# Machine-learning estimates for materials that may not exist

When BaTaF7 (space group P21/m) is calculated with ML-r²SCAN, the hole mass is 10.5 m_e.